Surrogate-model predictions

Cmcm TaB(111) on F-43m TaRuSb(110) by ML-r²SCAN+rVV10 (remark: this method failed a lab check: work of separation) -> work of separation 3.79 J/m²
Pm-3m Ti3AlC(100) on Pa-3 RuS2(100) by ML-r²SCAN+rVV10 (remark: this method failed a lab check: work of separation) -> work of separation 3.34 J/m²
NbTe4(110) [P4/mcc] on a Ba3As2O8(01-15) [R-3m] substrate by ML-r²SCAN+rVV10 (remark: this method failed a lab check: work of separation) -> work of separation 0.33 J/m²
Cs2PbCl6(100) [Fm-3m] on a GeAsSe(001) [Pnna] substrate by ML-r²SCAN+rVV10 -> work of separation 0.14 J/m²